Approximate values from a learned model for known or invented materials.

We ran ML-r2SCAN+rVV10 on the BaTiO₃(112̄0) (R3m)/Bi₁₂GeO₂₀(110) (I23) interface (remark: this method failed a lab check) and found that its interface separation energy is 1.03 J/m^2.
We ran ML-r2SCAN+rVV10 on the SrS(100) (Fm3̄m)/WO₃(001) (P4/nmm) interface (remark: this method failed a lab check) and found that its interface separation energy is 0.43 J/m^2.